# Learned estimates of DFT results (not simulated directly)

Q: What does ML-r2SCAN+rVV10 give for monolayer BiOCl/Ir(100)?
A: The ideal work of separation (unrelaxed) is 0.69 J m⁻².

Q: What does ML-DD-r2SCANH give for GaTlO<sub>3</sub> in #70?
A: The predicted energy band gap is 2.07 eV.

Q: What does ML-r2SCAN+rVV10 with HSE06 band edges give for Sr<sub>3</sub>GaN<sub>3</sub>(0001) (P6<sub>3</sub>/m) with a Ni<sub>3</sub>P(100) (I-4) overlayer (remark: this method failed a lab check)?
A: The n-type Schottky barrier height is -0.29 eV.

Q: What does ML-r²SCAN give for the (101) face of CoEr2B6 in P4/mbm?
A: The work function is 3.76 eV.

Task: estimate the ML-r²SCAN result for a (101) slab of Hf<sub>2</sub>MgN<sub>3</sub> in #62.
Answer: work function 2.03 eV

Task: estimate the ML-r2SCAN+rVV10 result for Au<sub>3</sub>K<sub>3</sub>Sb<sub>2</sub> in #166.
Answer: effective mass of holes 0.49 m0

Task: estimate the ML-r²SCAN result for ordered InTa<sub>0.1</sub>Nb<sub>0.9</sub>O<sub>4</sub> in #5.
Answer: ion-clamped dielectric constant (r²SCAN) 5.05

Task: estimate the ML-r²SCAN result for a (11-20) slab of Rh<sub>2</sub>Co<sub>10</sub>FeAl<sub>9</sub> in #156.
Answer: surface energy γ 2.25 J m⁻²

Q: What does ML-HSE06 give for a Sn dopant on a Mg site (Sn<sub>Mg</sub>) in ordered MgSe<sub>0.2</sub>S<sub>0.8</sub> in #160 (remark: further charges may be stable)?
A: The transition level ε(1+/0) measured from the VBM is 1.57 eV.

Q: What does ML-r²SCAN give for LaZrB metallic glass (atomic ratio La:Zr:B = 65:14:21) (remark: a learned potential made the glass; the modulus is about 15% above a fully relaxed glass's)?
A: The Young's modulus of elasticity is 33.1 GPa.

Task: estimate the ML-r2SCAN+rVV10 result for Ag2TeSe2S in Cmc21.
Answer: effective mass of holes 1.40 m0

Task: estimate the ML-HSE06 result for S on As's site in GaAsO4 in P3121 (remark: further charges may be stable).
Answer: transition level ε(1+/0) measured from the VBM 4.84 eV